{"formula": "Mg3TiNb11AgC10", "sg": "R3", "xc": "ML-r²SCAN", "imaginary part of the dielectric constant due to interband transitions at 1.5 eV": 24.8}
{"formula": "Ti4Zn21Sn8", "sg": "C2/m", "xc": "ML-r²SCAN", "imaginary part of the dielectric constant due to interband transitions at 1.5 eV": 42.1}
{"formula": "Bi2IrSi", "sg": "I-4m2", "xc": "ML-r²SCAN", "imaginary part of the dielectric constant due to interband transitions at 1.5 eV": 22.0}
{"formula": "La2YCu4", "sg": "Immm", "xc": "ML-r²SCAN", "imaginary part of the dielectric constant due to interband transitions at 1.5 eV": 23.9}
{"formula": "Mg4PtAg3", "sg": "P4/mmm", "xc": "ML-r²SCAN", "imaginary part of the dielectric constant due to interband transitions at 1.5 eV": 10.5}
{"formula": "Y3CrGaCo2C2", "sg": "Cmcm", "xc": "ML-r²SCAN", "imaginary part of the dielectric constant due to interband transitions at 1.5 eV": 21.3}
{"formula": "LiMnCuAl", "sg": "F-43m", "xc": "ML-r²SCAN", "imaginary part of the dielectric constant due to interband transitions at 1.5 eV": 9.9}
{"formula": "TaPd2Cu2", "sg": "C2/m", "xc": "ML-r²SCAN", "imaginary part of the dielectric constant due to interband transitions at 1.5 eV": 28.6}